Estimates for ideal, clean interfaces

compound, theory, remark, work of separation [J/m^2]
SrNb₄O₆(001) (P4/mmm)/CuTe(001) (Pmmn) junction, ML-r2SCAN+rVV10, -, 1.04
Tl(0001)/C-terminated W₂C(110), ML-r2SCAN+rVV10, "this method has passed no lab check, and failed one on pairs that react", 1.52
ScGe(111) (Cmcm)/Zr₃Si(100) (P4₂/n) junction, ML-r2SCAN+rVV10, -, 2.62
Fm-3m Fe3Al(100) on Pnma SrNbO3(010), ML-r2SCAN+rVV10, -, 3.67
Pm-3m SrMg(110) on Pnma Co2Si(101), ML-r2SCAN+rVV10, -, 2.6
Co₂MnGa(110) (Fm3̄m)/Ir₂P(110) (Fm3̄m) junction, ML-r2SCAN+rVV10, -, 4.47
R32 Ni3Se2(10-11) on Im-3m Nb(100), ML-r2SCAN+rVV10, -, 3.19
Ag(111) (Fm3̄m)/NbSe₂(0001) (P6₃/mmc) junction, ML-r2SCAN+rVV10, -, 1.17